Estimates for ideal, clean interfaces

According to estimated r²SCAN+rVV10, hexagonal Ti2AlC(0001)/NaTl-type LiGa(110) has a work of separation of 3.05 J m⁻².
According to estimated r²SCAN+rVV10, rock-salt GdSb(100)/hexagonal NdGa2(10-11) has a work of separation of 1.51 J m⁻².
At the estimated r²SCAN+rVV10 level, rhombohedral Bi(01-12)/hexagonal CuAlO2(11-20) (remark: this method failed a lab check: work of separation) shows a work of separation of 0.45 J m⁻².
According to estimated r²SCAN+rVV10, tetragonal SnO2(110)/cubic Li2AgSb(100) has a work of separation of 1.8 J m⁻².